Surrogate-model predictions

surrogate r2SCAN+rVV10 predicts that a film of Pm-3m Cu3Au(110) on Ia-3 Tm2O3(110) (remark: this method failed a lab check: work of separation) has a work of separation of 1.79 J/m^2.

surrogate r2SCAN+rVV10 predicts that a film of Pm-3m CsCl(110) on Pn-3m Ag2O(110) has a work of separation of 0.75 J/m^2.